These calculated values have been blurred a little, so none is exact

approximate HSE predicts that interstitial Ge (Ge_{i}) diffusion in HfZrO4 (Pc) (ordered ferroelectric, +4 charge state) has a migration energy along [1 0 0] of 2.22 eV.
approximate HSE gives interstitial Ti (Ti_{i}) diffusion in Ga2O3 (C2/m) (β-phase, +2 charge state) (remark: In r2SCAN a form with the displaced host atom further from the guest, or the host further rearranged, lies up to 0.2 eV below the lowest compact form; In r2SCAN, at the highest saddle, a mostly filled level lies 0.21 eV above the host's conduction edge, so with that method's gap the defect may not hold this charge there; The program warned of excitonic_instability at the lowest form or on the highest hop, so an electronic state may not be the lowest; At the highest saddle the closed shell isn't the lowest electronic state) a migration energy along [0 0 1] of 1.55 eV.
approximate r²SCAN gives interstitial Li (Li_{i}) diffusion in ZrO2 (P4_2/nmc) (tetragonal, +1 charge state) (remark: The r2SCAN search in the smaller supercell gave a path whose top lies 1.9 eV above this path's highest saddle in that same cell; r2SCAN's barrier changed by +1.64 eV from the smaller supercell to the larger, so it may not be converged in the cell's size; With this defect the whole of the smaller supercell can distort from the tetragonal structure, and fall in r2SCAN by 0.6 eV) an energy barrier for three-dimensional migration of 2.44 eV.
approximate HSE predicts that the F–vacancy complex (F_{O}–V_{O}) in rhombohedral LaAlO3 has an association energy for Fermi level at the conduction band minimum (isolated defects minus complex) of -0.2 eV.
approximate HSE gives the Al–vacancy complex (Al_{Hf}–V_{O}) in polar orthorhombic HfO2 (Pca2_1) a trap level Et − Ev (+/0) of 3.34 eV.
approximate r²SCAN gives interstitial Ga (Ga_{i}) diffusion in Al2O3 (R-3c) (corundum, +3 charge state) an energy barrier for three-dimensional migration of 3.1 eV.
approximate HSE predicts that interstitial N (N_{i}) diffusion in Si (Fd-3m) (diamond-cubic, +1 charge state) (remark: The lowest form's or the saddle's largest moves, in the smaller cell and then in HSE06, add up to over 0.8 Å, so HSE06's value is less sure) has a migration energy along [0 1 1] of 1.43 eV.
approximate HSE gives the Cd–vacancy complex (Cd_{Ga}–V_{N}) in wurtzite GaN an association energy for neutral pair from neutral constituents (isolated defects minus complex) of 4.55 eV.
approximate HSE gives Sn on In's site next to a vacancy of In in bixbyite In2O3 (Ia-3) (remark: the host may rearrange around Sn_In–v_In(+2); the host may rearrange around Sn_In–v_In(+1)) a trap level Et − Ev (2+/+) of 0 eV.
approximate HSE predicts that the Al–Cl complex (Al_{Si}–Cl_{C}) in 4H-SiC has a trap level Et − Ev (0/−) of 3.42 eV.
approximate HSE gives Hf on Al's site next to Y on Al's site in wurtzite AlN (P63mc) an association energy for neutral pair from neutral constituents (isolated defects minus complex) of 0.56 eV.
approximate HSE gives interstitial K (K_{i}) diffusion in BN (F-43m) (zinc-blende, +1 charge state) an energy barrier for three-dimensional migration of 1.48 eV.
approximate HSE predicts that C on S's site next to a vacancy of S in 2H-MoS2 (P63/mmc) has a trap level Et − Ev (−/2−) of 1.13 eV.
approximate HSE gives Mg on Si's site next to interstitial H in alpha-quartz SiO2 (P3221) a trap depth Ec − Et (0/−) of 5.79 eV.
approximate HSE predicts that the H–H complex (H_{i}–H_{i}) in sinoite (Si2N2O) (remark: the host may rearrange around H_i–H_i(-2)) has a trap level Et − Ev (0/2−) of 5.3 eV.
approximate r²SCAN gives He migration by the interstitial mechanism in MgO (Fm-3m) (rock-salt, charge 0) an energy barrier for three-dimensional migration of 1.1 eV.
approximate HSE gives interstitial Hf (Hf_{i}) diffusion in C (Fd-3m) (diamond-cubic, neutral) an energy barrier for three-dimensional migration of 2.87 eV.
approximate HSE gives S on P's site next to a vacancy of In in zinc-blende InP (F-43m) (remark: S_P–v_In can rearrange into a lower defect; v_In can rearrange into a lower defect) an association energy for (S_{P}-V_{In})′ formed from S_{P}• + V_{In}′′ (isolated defects minus complex) of 1.22 eV.
approximate HSE gives P on Ge's site next to a vacancy of Ge in zinc-blende SiGe (F-43m) (an ordered alloy) (remark: P_Ge–v_Ge(-1) can rearrange into a lower defect; the host may rearrange around P_Ge–v_Ge(-1); P_Ge–v_Ge can rearrange into a lower defect; v_Ge(-2) can rearrange into a lower defect) an association energy for (P_{Ge}-V_{Ge})′ formed from P_{Ge}• + V_{Ge}′′ (isolated defects minus complex) of 1.46 eV.
approximate HSE gives the F–F complex (F_{O}–F_{O}) in zircon-type HfSiO4 (remark: the host may rearrange around F_O–F_O(-2); some electrons of F_O–F_O(-4) may be the host's own) a trap level Et − Ev (2−/4−) of 6.7 eV.
approximate HSE gives the Al–Al complex (Al_{Y}–Al_{Y}) in C-type Y2O3 an association energy for (Al_{Y}-Al_{Y})× formed from Al_{Y}× + Al_{Y}× (isolated defects minus complex) of 0.31 eV.
approximate HSE gives the vacancy–H complex (V_{As}–H_{i}) in zinc-blende AlAs (F-43m) a trap level Et − Ev (2+/0) of 1.16 eV.
approximate HSE predicts that C on N's site next to Hf on Si's site in β-Si3N4 (P63/m) has an association energy for (C_{N}-Hf_{Si})• formed from C_{N}• + Hf_{Si}× (isolated defects minus complex) of -0.74 eV.
approximate HSE predicts that interstitial Au (Au_{i}) diffusion in La2O3 (P-3m1) (hexagonal, -1 charge state) (remark: In r2SCAN a form with the displaced host atom further from the guest, or the host further rearranged, lies up to 0.2 eV below the lowest compact form) has a migration energy in the (0 0 1) plane of 1.29 eV.